Crystal & Functional & Interfacial energy [J m-2] \\
\hline
NbPt$_{2}$/InAs(110) Schottky contact & ML-r2SCAN meta-GGA & 1.00 \\
Sc5Pb3 on InAs(001) & ML-r2SCAN meta-GGA & -0.98 \\
LaPt$_{2}$/H-terminated diamond(110) Schottky contact & ML-r2SCAN meta-GGA & 0.18 \\
HfGe2 on 4H-SiC(000-1) & ML-r2SCAN meta-GGA & 1.45 \\
LuB2 on SiGe(110) & ML-r2SCAN meta-GGA & 1.13 \\
Ti$_{4}$P$_{3}$/N-terminated diamond(100) Schottky contact & ML-r2SCAN meta-GGA & 2.20 \\
Pb/O-terminated diamond(110) Schottky contact & ML-r2SCAN meta-GGA & 1.25 \\
Pt5Ga3 on ZnSe(110) & ML-r2SCAN meta-GGA & 0.99 \\
TaNi$_{2}$Ga/GaN(000$\bar{1}$) Schottky contact & ML-r2SCAN meta-GGA & 1.48 \\
GdSi/InGaAs$_{2}$(110) Schottky contact & ML-r2SCAN meta-GGA & -0.45 \\
CoSi$_{2}$/AlGaN$_{2}$(000$\bar{1}$) Schottky contact & ML-r2SCAN meta-GGA & 1.34 \\
MoIr/SiGe(110) Schottky contact & ML-r2SCAN meta-GGA & 0.47 \\